Estimates, from a fitted model

Table. ML-estimated band gap [electron volts].
Eu1.6Er0.4O3 is 4.0
CuAlN1.7Li0.3 is 2.0
NaZn2AlTe4 is 2.3
BaGa2NiS5 is 2.1
O11P2SrTa2 is 4.0
Ba2Mg(OH)6 is 5.7
KEr3Se5 is 2.0
DyScS3 is 2.1
trichlorine nitride (NCl3) is 3.7
B0.004Al0.131Ga0.365In0.5P is 2.0
Cu0.5GePb1.7325Sn0.0175S4 is 1.5
RbBaBi5O9 is 2.6
Tl4ZnCl6 is 3.9
MnO3 (R-3) is 1.0
Eu2B5FO9 is 3.7
ZnMn5O6 is 3.5
Ba2PbS2 is 1.4
La4Ti(SeO)4 is 0.51
TlPbBr0.11Cl2.89 is 3.5
SrScAgTe3 is 1.1
Cd0.32SeZn0.68 is 2.3
Mg3Sb is 0.8
BaCsHCO3 is 5.1
Dy1.8Gd0.2S3 is 2.4